Machine-learning estimates, not calculations

| Crystal | Theory | Remark | W_sep [J/m²] |
|---|---|---|---|
| Zr(0001) on Ga2O3(11−20) (corundum structure) | ML-predicted r2SCAN+rVV10 | this method failed a lab check: a work of adhesion's change between two substrates | 3.97 |
| CoSi2 (110) deposited on Nb5Ge3 (110) | ML-predicted r2SCAN+rVV10 | - | 4.32 |